* RaAg2SnF8 [P2/m]: ML-r2SCAN cV(298 K) 0.379 kJ/(kg K)
* hexagonal BaBiPtO₅ [P6̄m2]: ML-r2SCAN cV(298 K) 0.261 kJ/(kg K)